Surrogate-model predictions

ML-predicted HSE06 predicts that B on Si's site next to Bi on Si's site in 3C-SiC has a reaction energy gain for B_Si(-1) + Bi_Si(+1) → B_Si–Bi_Si(0) of 0.69 eV.
ML-predicted HSE06 predicts that a single S atom replacing O and Al at a site normally held by In on neighbouring sites in InGaZnO4 [P2/m] (an ordered alloy) has a fixed-charge binding energy (q = +2) of 0.51 eV.
ML-predicted HSE06 predicts that the Ta_Hf-Ni_i pair in monoclinic HfO2 has an equilibrium binding energy at the conduction band's bottom of 0.24 eV.
estimated HSE06 predicts that C substituting for O immediately neighbouring the Cd_Si substitutional defect in alpha-quartz SiO2 has a pair binding energy (C_O(-1) + Cd_Si(-2) → C_O–Cd_Si(-3)) of -1.39 eV.
estimated HSE06 predicts that a nearest-neighbor pair of an extra, interstitial N atom and a Li_i interstitial in zinc-blende ZnS [F-43m] has a binding energy of the complex formed via Li_i(+1) + N_i(-1) → Li_i–N_i(0) of 1.14 eV.
ML-estimated HSE06 predicts that phosphorus on the germanium site paired with a palladium atom occupying a germanium site in zinc-blende SiGe [F-43m] (an ordered alloy) has a fixed-charge binding energy (q = -1) of 0.66 eV.
ML-estimated HSE06 gives the Sc_Si substitutional defect paired with S on the Si sublattice at nearest-neighbour distance in diamond cubic Si [Fd-3m] a stabilization energy of the pair in S_Si(+1) + Sc_Si(-1) → S_Si–Sc_Si(0) of 1.57 eV.
estimated HSE06 predicts that I on O's site next to a vacancy of Zr in monoclinic ZrO2 has an equilibrium binding energy at mid-gap of 3.31 eV.
surrogate HSE06 predicts that the first-neighbour pair formed by one W atom in place of a host La atom and Re on the Al sublattice in rhombohedral LaAlO3 has a binding energy of the pair in charge state +5 of -0.42 eV.
ML-predicted HSE06 gives N on O's site next to Ti on Sn's site in rutile SnO2 [P42/mnm] a stabilization energy of the pair in N_O(-1) + Ti_Sn(0) → N_O–Ti_Sn(-1) of -0.02 eV.
ML-HSE06 predicts that a complex of tantalum at an aluminum site and yttrium in place of one aluminum atom in α-Al2O3 has an equilibrium binding energy at the valence band's top of -0.19 eV.
estimated HSE06 predicts that the Sc_In substitutional defect as a nearest neighbour of the Zn-on-Ga substitution in CuAu-I ordered InGaAs2 [P-4m2] (an ordered alloy) has a defect-pair binding energy for Sc_In(0) + Zn_Ga(-1) → Sc_In–Zn_Ga(-1) of -0.02 eV.